Estimates from a network trained on simulations for real and hypothetical materials (not first-principles results).

According to ML-HSE06 on a learned potential's paths, Al vacancy diffusion in cubic Al8As7P [F-43m] (ion charge: 3, path: the easiest) has a migration energy ΔEm of 1.99 eV.

At the ML-r2SCAN+rVV10 on a learned potential's paths level, Te vacancy diffusion in monoclinic MnTe2 [C2/m] (path: the easiest) shows a migration energy ΔEm of 0.72 eV.

According to ML-HSE06 on a learned potential's paths, interstitial Ca (Ca_i) diffusion in cubic Ca6TiO8 [Fm-3m] (ion charge: 2, path: the easiest) has a migration energy ΔEm of 2.82 eV.

At the ML-r2SCAN+rVV10 on a learned potential's paths level, Au vacancy diffusion in trigonal PdAu2 [P-3m1] (path: the easiest) shows a migration energy ΔEm of 0.70 eV.

At the ML-r2SCAN+U on a learned potential's paths level, La vacancy diffusion in trigonal La3Ta2VO12 [P-3] (ion charge: 3, path: the easiest) shows a migration energy ΔEm of 2.39 eV.

At the ML-r2SCAN on a learned potential's paths level, N vacancy diffusion in orthorhombic Ti3N4 [Pnma] (ion charge: -3, path: the easiest) shows a migration energy ΔEm of 1.42 eV.

At the ML-r2SCAN on a learned potential's paths level, Ga vacancy diffusion in cubic GaN [F-43m] (ion charge: 3, path: the easiest) shows a migration energy ΔEm of 2.12 eV.

According to ML-r2SCAN on a learned potential's paths, Ga migration by the interstitial mechanism in Ga8PtAs7 [F-43m] (charge: 3, path: the easiest) has a migration energy ΔEm of 0.65 eV.

At the ML-r2SCAN on a learned potential's paths level, Ba vacancy diffusion in rhombohedral Ba4HfO6 [R-3c] (ion charge: 2, path: the easiest) shows a migration energy ΔEm of 1.55 eV.

At the ML-r2SCAN on a learned potential's paths level, interstitial Ag (Ag_i) diffusion in rhombohedral AgAlO2 [R-3m] (ion charge: 1, path: the easiest) shows a migration energy ΔEm of 0.13 eV.

According to ML-r2SCAN on a learned potential's paths, Se migration by the vacancy mechanism in Pt3Bi5Se [P31m] (path: the easiest) has a migration energy ΔEm of 2.14 eV.

At the ML-r2SCAN on a learned potential's paths level, interstitial Sr (Sr_i) diffusion in orthorhombic Sr3Sn2Te7 [Cmcm] (ion charge: 2, path: the easiest) shows a migration energy ΔEm of 0.66 eV.

At the ML-r2SCAN on a learned potential's paths level, Sr vacancy diffusion in triclinic SrSi2O5 [P-1] (ion charge: 2, path: the easiest) shows a migration energy ΔEm of 3.06 eV.

At the ML-r2SCAN on a learned potential's paths level, Hf vacancy diffusion in cubic Hf3In [Pm-3n] (path: the easiest) shows a migration energy ΔEm of 0.78 eV.

According to ML-HSE06 on a learned potential's paths, Ga migration by the vacancy mechanism in GaNbO4 [C2/c] (charge: 3, path: the easiest) has a migration energy ΔEm of 1.72 eV.

At the ML-r2SCAN on a learned potential's paths level, interstitial Ir (Ir_i) diffusion in hexagonal IrMg [P63/mmc] (path: the easiest) shows a migration energy ΔEm of 1.03 eV.

At the ML-r2SCAN+U on a learned potential's paths level, Zn migration by the vacancy mechanism in Zn2MnSb2Te8 [C2/c] (charge: 2, path: the easiest) shows a migration energy ΔEm of 1.04 eV.

According to ML-HSE06 on a learned potential's paths, Ga migration by the vacancy mechanism in Al3InGa4Sb8 [P1] (charge: 1, path: the easiest) has a migration energy ΔEm of 1.65 eV.

At the ML-r2SCAN on a learned potential's paths level, Cd vacancy diffusion in rhombohedral Cd3SmRhO6 [R-3c] (ion charge: 2, path: the easiest) shows a migration energy ΔEm of 1.07 eV.

According to ML-HSE06 on a learned potential's paths, Ca migration by the vacancy mechanism in CaSe [Fm-3m] (charge: 2, path: the easiest) has a migration energy ΔEm of 1.76 eV.

At the ML-r2SCAN on a learned potential's paths level, interstitial F (F_i) diffusion in monoclinic Zn2PdF8 [C2/m] (ion charge: -1, path: the easiest) shows a migration energy ΔEm of 0.52 eV.

At the ML-r2SCAN on a learned potential's paths level, Na vacancy diffusion in rhombohedral Na2TaNbO6 [R3] (ion charge: 1, path: the easiest) shows a migration energy ΔEm of 1.04 eV.

According to ML-HSE06 on a learned potential's paths, La migration by the vacancy mechanism in LaGdFe2O6 [Pm] (charge: 2, path: the easiest) has a migration energy ΔEm of 3.24 eV.

According to ML-r2SCAN on a learned potential's paths, O vacancy diffusion in monoclinic Ti4Zn2O [C2/m] (path: the easiest) has a migration energy ΔEm of 2.50 eV.